# Estimates from a network trained on simulations for real and hypothetical materials

crystal & space group & theory & Debye temperature [K] \\
\hline
monoclinic HoIrGe2 & C2/m & ML-r²SCAN & 279 \\
orthorhombic ordered TaW0.5Mo1.5 & Cmmm & ML-r²SCAN & 362 \\
monoclinic C6H4CdN4S2 & P2_1/m & ML-r2SCAN+rVV10 & 233 \\
cubic Mg2ZrCr2Ni2Bi & I23 & ML-r²SCAN & 344 \\
tetragonal TaCoAu & I4mm & ML-r²SCAN & 301 \\
trigonal Sr2MgH6 & P-3m1 & ML-r²SCAN & 514 \\
tetragonal YCu2AlSi & I4mm & ML-r²SCAN & 439 \\
hexagonal ScCu4Zn6 & P-6m2 & ML-r²SCAN & 265 \\
orthorhombic LaTb4Bi7Cl4O16 & Cmcm & ML-r²SCAN & 260 \\
YAl7N8 & Cm & ML-r²SCAN & 760 \\
hexagonal Pd2Au2Zn3 & P6_3cm & ML-r²SCAN & 214 \\
monoclinic La6BiGe2S3 & C2/m & ML-r2SCAN+rVV10 & 272 \\